Estimates only: a machine-learned model predicted what each named method would give, and no value below is a calculation or measurement. Some random noise has been added.

At the ML-estimated DFT-HSE06 level, the pairing energy (energy released on pairing) for neutral pair from neutral constituents for interstitial Cr next to interstitial W in zinc-blende CdTe (F-43m) is 3.5 eV.
The table lists the ML-estimated DFT-HSE06 overall binding energy for the dopant-decorated vacancy N3GeV in diamond cubic Si (Fd-3m) (remark: all defects neutral) as 8.1 eV.
In the case of a nearest-neighbor Sc_In–Be_Ga pair in ZnGaInO4 (P2/m, modeled as an ordered alloy), the E_bind (neutral defects, positive means attraction) from ML-estimated DFT-HSE06 is 0.6 eV.
The value we adopt for the ML-estimated DFT-r2SCAN segregation energy (minimum dopant energy over interface sites minus its energy within the semiconductor) of Au (fcc) on SiGe(100) with a single palladium interstitial at the interface (remark: an idealized interface) is -1.30 eV.
The entry for PdGe on Ge(100) with silicon on a host lattice site at the interface (remark: an idealized interface) records the ML-estimated DFT-r2SCAN segregation energy per atom (most stable interface position minus a position inside the semiconductor) as -0.46 eV.
Evaluating the trap binding energy (last interstitial only, all species neutral, positive if trapped) for α-germanium containing one niobium atom in an interstitial position attached to a monovacancy with four Be substituted in its first shell with ML-estimated DFT-HSE06 gives 2.7 eV.
Within ML-estimated r2SCAN+rVV10, the relaxed film-substrate work of separation for Nb(110) on SrO-terminated cubic perovskite-type SrTiO3(001) with carbon impurities at 9.9e14 cm⁻² between them (remark: this method failed a lab check: a work of adhesion's change between two substrates) comes to 1.3 J m⁻².
If ML-estimated DFT-r2SCAN is used for boron at a site normally held by Si at the Si(110) face beneath a layer of VN (remark: an idealized interface), the resulting dopant segregation energy (positive if the dopant prefers the semiconductor interior to every interface site) is about -0.99 eV.
Estimated work of separation (relaxed separated slabs minus the joined interface, per unit area, with the impurity on its preferred side) for Ag(111) on rutile-type RuO2(110) with an amount of hydrogen equivalent to 1/2 ML between them (remark: this method has passed no lab check, and failed one on pairs that react) (ML-estimated r2SCAN+rVV10): 0.98 J m⁻².
The ML-estimated DFT-HSE06 result for the binding energy (positive if they attract) (between neutral defects) of F on O's site next to interstitial Mo in tetragonal SrTiO3 (I4/mcm) is -0.06 eV.
We report the ML-estimated DFT-HSE06 association energy for neutral defects (> 0 is attractive) for the copper-lanthanum pair (Cu_i–La_Sn) in tetragonal tin monoxide as 0.66 eV.
If you need the E_bind for neutral defects (positive means attraction) for the Ca-S pair (Ca_Ga–S_As) in zinc-blende gallium arsenide (F-43m), ML-estimated DFT-HSE06 gives about 2.4 eV.
For a system consisting of carbon at a site normally held by Si located at the Si(110)/ErBi boundary (remark: an idealized interface), the ML-estimated DFT-r2SCAN segregation energy per dopant atom is -1.10 eV.
Question: For interstitial chromium at the buried interface of ScRh-covered Si(100) (remark: an idealized interface), what is the segregation energy in ML-estimated DFT-r2SCAN? Answer: about -1.9 eV.
The binding energy of the complex (neutral pair from neutral constituents, positive if bound) obtained with ML-estimated DFT-HSE06 for the Ti-Zn pair (Ti$_{\mathrm{i}}$–Zn$_{\mathrm{i}}$) in diamond-cubic germanium (Fd$\bar{3}$m, No. 227) is 1.2 eV.
The binding energy E<sub>b</sub> for neutral pair from neutral constituents (positive if bound) obtained with ML-estimated DFT-HSE06 for a silver–niobium defect pair (Ag<sub>i</sub>–Nb<sub>i</sub>) in zinc-blende GeSi (F-43m, no. 216, long-range-ordered alloy) is 0.59 eV.
With the ML-estimated DFT-r2SCAN functional, the impurity-modified work of separation for the Pt(001)/X1 oxyorthosilicate-type La2SiO5(100) interface after the addition of fluorine impurities at 2.9e14 cm⁻² (remark: not checked against measurements) works out to 0.76 J m⁻².
